Estimates for ideal, clean interfaces

With ML-predicted r2SCAN+rVV10, we obtain for HfN(100)/BaAg2(011) a W_sep of 1.2 J m-2.

Calculations on Fm-3m BaO(100) on Fm-3m Be2C(111) with ML-predicted r2SCAN+rVV10 yield a W_sep of 1 J m-2.